Throughout this document, values are a machine-learned model's estimates of what the named functional would produce, not calculations or measurements. Some random noise has been added.

The pairing energy (isolated neutral defects minus neutral pair, positive if bound) obtained with ML-estimated HSE06 for Au at an interstitial site and a single Mo atom replacing Hf in adjacent positions in the HfO2 (P21/c) lattice is 0.79 eV.
System: a substitutional Sn atom at the interface of Si(001) with an overlayer of Sb (remark: an idealized interface); functional: ML-estimated r2SCAN; segregation energy (energy change on moving the dopant from inside the semiconductor to its most stable interface site): -0.6 eV.
The ML-estimated r2SCAN value of the segregation energy (dopant energy at the best interface site minus that inside the semiconductor) for an extra Sc atom between lattice sites at the buried interface of AuCu-covered Ge(001) (remark: an idealized interface) is about -2.34 eV.
In the ML-estimated r2SCAN description of one W atom in an interstitial position where Pd (fcc) meets Si(110) (remark: an idealized interface), the interfacial segregation energy (energy at the preferred interface site, taking the semiconductor interior as zero) is about -2.17 eV.
Applied to NiAl(110) on FeB-type TiB(101) with 2.9 C atoms per square nanometre trapped beneath the film (remark: not checked against measurements), ML-estimated r2SCAN gives the work of separation after relaxation as 2.3 J/m².
Property: segregation energy; system: a substitutional Sn atom at the interface of Au on Si(110) (remark: an idealized interface); ML-estimated r2SCAN value: -0.6 eV.
System: the F_i defect located at the Ge(110)/Ca2In boundary (remark: an idealized interface); functional: ML-estimated r2SCAN; dopant segregation energy: -3.4 eV.
With exchange and correlation described by ML-estimated HSE06, the interstitial-to-cluster binding energy for the vacancy-dopant cluster BeV in Ge (Fd-3m) with the Ni interstitial attached (remark: all defects neutral) is about 3.02 eV.
The ML-estimated HSE06 prediction for the defect-pair binding energy of the nearest-neighbour pair of S occupying one O site and an extra Cu atom between lattice sites in orthorhombic Si2N2O (remark: all defects neutral) is 0.3 eV.
The interface segregation energy (referenced to the dopant inside the semiconductor, negative if the best interface site attracts it) for the Cu interstitial where amorphous HfSiO4 meets Si(001) (remark: an idealized interface; a learned potential made the glass), according to ML-estimated r2SCAN, is -0.17 eV.
Going by ML-estimated r2SCAN+rVV10, the work of separation (relaxed separated slabs minus the joined interface, per unit area, with the impurity on its preferred side) for Cu(001)/V-ended 211 MAX-type V2AlC(0001) with 6.0e14 atoms/cm² of S between film and substrate (remark: this method has passed no lab check, and failed one on pairs that react) should be about 1.19 J/m2.
For substitutional Si on the Ge site at the Yb3Ge5/Ge(001) interface (remark: an idealized interface), the best-site segregation energy at the ML-estimated r2SCAN level of theory is 0.12 eV.
